Ba2Au2Sb in C2/m; ML-r2SCAN+rVV10; resistivity–mean free path product along the best axis 31.3 ×10⁻¹⁶ Ω m²